Surrogate-model predictions for real and hypothetical materials (not simulated directly).

| compound | functional | remark | equilibrium wetting angle θ$_{eq}$ [°] |
|---|---|---|---|
| Ag(001) on B-ended HfB2(0001) (aluminium diboride structure) | ML-r2SCAN+rVV10 | this method failed a lab check | 1 |